I4/mcm Hf2Si(001) on P-6m2 InSe(0001) was studied in ML-r2SCAN+rVV10 with HSE06 band edges (remark: this method failed a lab check), where its electron barrier equals 0.61 eV.
Within ML-r2SCAN+rVV10 with HSE06 band edges, the hexagonal V2AlC(0001)/tetragonal AlGaAs2(001) [zincblende (100)] interface (remark: this method failed a lab check) is found to have an electron barrier of 0.94 eV.
Within ML-r2SCAN+rVV10 with HSE06 band edges, the orthorhombic NiSi(001)/orthorhombic AlGaN2(010) [wurtzite (10-10)] interface (remark: this method failed a lab check) is found to have an electron barrier of 1.84 eV.
Within ML-r2SCAN+rVV10 with HSE06 band edges, the hexagonal Ru(10-11)/orthorhombic ScAlO3(110) interface (remark: this method failed a lab check) is found to have an electron barrier of 2.90 eV.